Cu (001) on top of BeO (10−10); ML-r2SCAN+rVV10 with HSE06 band edges; barrier height ΦBn 5.17 eV
TiAl (101) on top of AlN (11−20); ML-r2SCAN+rVV10 with HSE06 band edges; barrier height ΦBn 2.57 eV
Fe (110) on top of PbO (001); ML-r2SCAN+rVV10 with HSE06 band edges; barrier height ΦBn 0.56 eV
Al (111) on top of LaPO4 (010); ML-r2SCAN+rVV10 with HSE06 band edges; barrier height ΦBn 2.75 eV
Cd (0001) on top of ZnAl2O4 (001); ML-r2SCAN+rVV10 with HSE06 band edges; barrier height ΦBn 2.25 eV
Ga (010) on top of MgO (110); ML-r2SCAN+rVV10 with HSE06 band edges; barrier height ΦBn 2.72 eV
Rh (001) on top of Y2SiO5 (001); ML-r2SCAN+rVV10 with HSE06 band edges; barrier height ΦBn 3.65 eV
Cd (0001) on top of Sn-ended SrSnO3 (010); ML-r2SCAN+rVV10 with HSE06 band edges; barrier height ΦBn 0.67 eV
V (110) on top of YF3 (001); ML-r2SCAN+rVV10 with HSE06 band edges; barrier height ΦBn 3.39 eV
CuPd(110) on Ta3N5(011) (pseudobrookite structure); ML-r2SCAN+rVV10 with HSE06 band edges; barrier height ΦBn 0.33 eV
Ta (110) on top of 4H-structured SiC (11−20); ML-r2SCAN+rVV10 with HSE06 band edges; barrier height ΦBn 1.28 eV
Pt3Sn(111) on MgSiN2(010) (β-NaFeO2 structure); ML-r2SCAN+rVV10 with HSE06 band edges; barrier height ΦBn 3.40 eV